Estimated by a model fitted to DFT

Q: What does ML-predicted r2SCAN+rVV10 give for a Pm$\bar{3}$m Ti$_{3}$AlN(100)/Im$\bar{3}$m Na(110) stack?
A: The work of interfacial separation is 1.02 J/m2.

Q: What does ML-predicted r2SCAN+rVV10 give for a Fm$\bar{3}$m RbBr(100)/P4$_{2}$/mnm MgSb$_{2}$O$_{6}$(001) stack?
A: The work of interfacial separation is 0.82 J/m2.

Q: What does ML-predicted r2SCAN+rVV10 give for Fm-3m CoSi2(111) on Fm-3m Cs2PbCl6(111) (remark: this method failed a lab check: work of separation)?
A: The work of interfacial separation is 1.12 J/m2.

Q: What does ML-predicted r2SCAN+rVV10 give for a Pbca PdS$_{2}$(001)/Pnma NaMgF$_{3}$(010) stack?
A: The work of interfacial separation is 0.46 J/m2.

Task: estimate the ML-predicted r2SCAN+rVV10 result for I4/mmm TiAl3(001) on Pm-3m NdCd(111).
Answer: work of interfacial separation 2.4 J/m2

Task: estimate the ML-predicted r2SCAN+rVV10 result for a Fm$\bar{3}$m Cs$_{2}$TeCl$_{6}$(110)/P4$_{2}$/mmc PtS(101) stack.
Answer: work of interfacial separation 0.28 J/m2

Q: What does ML-predicted r2SCAN+rVV10 give for a P6$_{3}$/mmc Pr(0001)/P$\bar{3}$m1 CaMg$_{2}$As$_{2}$(10$\bar{1}$1) stack (remark: this method failed a lab check: work of separation)?
A: The work of interfacial separation is 1.26 J/m2.

Task: estimate the ML-predicted r2SCAN+rVV10 result for Im-3m Ta(100) on Fm-3m NaCl(110) (remark: this method failed a lab check: work of separation).
Answer: work of interfacial separation 0.77 J/m2

Task: estimate the ML-predicted r2SCAN+rVV10 result for a Fm$\bar{3}$m Pb(100)/P4/mmm TiAl(001) stack.
Answer: work of interfacial separation 2.44 J/m2

Q: What does ML-predicted r2SCAN+rVV10 give for Ag(111) on B-ended ScB2(11−21) (aluminium diboride structure) (remark: this method has passed no lab check, and failed one on pairs that react)?
A: The work of separation (WoS) is 2.28 J/m2.

Task: estimate the ML-predicted r2SCAN+rVV10 result for Pm-3m SrMg(110) on Pmn21 Cu2ZnSiS4(010) (remark: this method failed a lab check: work of separation).
Answer: work of interfacial separation 0.96 J/m2

Q: What does ML-predicted r2SCAN+rVV10 give for a P4/mmm FePt(101)/C2/m NbAs$_{2}$(20$\bar{1}$) stack?
A: The work of interfacial separation is 2.77 J/m2.

Q: What does ML-predicted r2SCAN+rVV10 give for a P4/mmm SrNb$_{4}$O$_{6}$(001)/Im$\bar{3}$m Na(110) stack?
A: The work of interfacial separation is 1.03 J/m2.

Task: estimate the ML-predicted r2SCAN+rVV10 result for a F$\bar{4}$3m AlAs(111)A/P$\bar{3}$m1 BaMg$_{2}$Sb$_{2}$(0001) stack.
Answer: work of interfacial separation 1.03 J/m2

Q: What does ML-predicted r2SCAN+rVV10 give for Fd-3m MgCu2(100) on I41/amd MoB(001)?
A: The work of interfacial separation is 3.19 J/m2.

Task: estimate the ML-predicted r2SCAN+rVV10 result for Pm-3m KMgF3(100) on I4/mmm La2O2Te(102).
Answer: work of interfacial separation 1.01 J/m2

Q: What does ML-predicted r2SCAN+rVV10 give for a C2/m NbAs$_{2}$(10$\bar{1}$)/Pm$\bar{3}$m PdCu$_{3}$(111) stack?
A: The work of interfacial separation is 2.21 J/m2.

Q: What does ML-predicted r2SCAN+rVV10 give for a P4$_{2}$/nmc ZrO$_{2}$(001)/Fm$\bar{3}$m LiH(100) stack?
A: The work of interfacial separation is 0.64 J/m2.

Q: What does ML-predicted r2SCAN+rVV10 give for P213 RhSi(110) on I-42m V3S(110)?
A: The work of interfacial separation is 2.94 J/m2.

Task: estimate the ML-predicted r2SCAN+rVV10 result for P-31c Ti6O(0001) on P6/mmm LaCu2(10-11).
Answer: work of interfacial separation 2.95 J/m2

Q: What does ML-predicted r2SCAN+rVV10 give for the Rh(001)/Mg-terminated MgB$_{2}$(0001) (aluminium diboride type) interface (remark: this method has passed no lab check, and failed one on pairs that react)?
A: The work of separation (WoS) is 4.33 J/m2.

Q: What does ML-predicted r2SCAN+rVV10 give for Pm-3m HfRu(111) on I4/mcm TlSe(100) (remark: this method failed a lab check: work of separation)?
A: The work of interfacial separation is 2.57 J/m2.

Task: estimate the ML-predicted r2SCAN+rVV10 result for a Fm$\bar{3}$m Au(100)/Fm$\bar{3}$m VH$_{2}$(110) stack.
Answer: work of interfacial separation 2.37 J/m2

Q: What does ML-predicted r2SCAN+rVV10 give for Cmcm ZrSi(001) on Ama2 Sr2SnS4(010) (remark: this method failed a lab check: work of separation)?
A: The work of interfacial separation is 0.99 J/m2.